interface of AlAs0.375P0.625 with In0.125Ga0.875P, coherently strained to (001)-oriented Al0.9375Ga0.0625P / ML-HSE06+SOC (remark: this method failed a lab check) / electron barrier from the first layer into the second 0.5 eV
In0.125Al0.875N/Al0.3125Ga0.6875N on AlN(10−10) / ML-HSE06+SOC (remark: this method failed a lab check) / electron barrier from the first layer into the second -0.2 eV
GaAs0.1875Sb0.8125/ZnTe on InP(001) / ML-HSE06+SOC (remark: this method failed a lab check) / electron barrier from the first layer into the second 0.6 eV
In0.9375Ga0.0625As/GaP0.125Sb0.875 on InAs(001) / ML-HSE06+SOC (remark: this method failed a lab check) / electron barrier from the first layer into the second 0.8 eV
interface of In0.8125Al0.1875P with ZnS0.1875Te0.8125, coherently strained to (001)-oriented InP / ML-HSE06+SOC (remark: this method failed a lab check) / electron barrier from the first layer into the second 0.6 eV
interface of gallium antimonide with In0.4375Al0.5625As0.625P0.375, coherently strained to (001)-oriented AlAs / ML-HSE06+SOC (remark: this method failed a lab check) / electron barrier from the first layer into the second 0.1 eV
interface of aluminum arsenide with In0.125Ga0.875As0.6875Sb0.3125, coherently strained to (001)-oriented AlAs / ML-HSE06+SOC (remark: this method failed a lab check) / electron barrier from the first layer into the second -0.1 eV
interface of Al0.375Ga0.625As0.375P0.625 with In0.6875Ga0.3125P, coherently strained to (001)-oriented GaAs / ML-HSE06+SOC (remark: this method failed a lab check) / electron barrier from the first layer into the second -0.2 eV
interface of In0.25Al0.75N with cadmium selenide, coherently strained to (0001)-oriented ZnO / ML-HSE06+SOC (remark: this method failed a lab check) / electron barrier from the first layer into the second -0.9 eV
interface of AlAs0.875Sb0.125 with aluminum arsenide, coherently strained to (001)-oriented InP / ML-HSE06+SOC (remark: this method failed a lab check) / electron barrier from the first layer into the second 0.0 eV
interface of MgS0.3125Se0.6875 with CdS0.6875Te0.3125, coherently strained to (001)-oriented ZnTe / ML-HSE06+SOC (remark: this method failed a lab check) / electron barrier from the first layer into the second -1.2 eV
Al0.9375Ga0.0625As0.375P0.625/Zn0.875Mg0.125Se on GaAs(001) / ML-HSE06+SOC (remark: this method failed a lab check) / electron barrier from the first layer into the second 0.1 eV